Surrogate-model predictions

## R-3 Mo$_3$Te$_4$(10-11)/P4/nmm HfSiS(001) junction
ML-estimated r2SCAN+rVV10 results
ideal work of separation (W$_{sep}$): 0.46 J/m^2

## Pm-3m SmRh(111)/P6/mmm TiB$_2$(10-11) junction
ML-estimated r2SCAN+rVV10 results
ideal work of separation (W$_{sep}$): 3.39 J/m^2

## I4/mcm CoSn$_2$(110)/P4/nmm BiOI(001) junction
ML-estimated r2SCAN+rVV10 results
remark: this method failed a lab check: work of separation
ideal work of separation (W$_{sep}$): 0.32 J/m^2

## P6$_3$/mmc Hf(0001)/R-3m CdCl$_2$(0001) junction
ML-estimated r2SCAN+rVV10 results
remark: this method failed a lab check: work of separation
ideal work of separation (W$_{sep}$): 1.81 J/m^2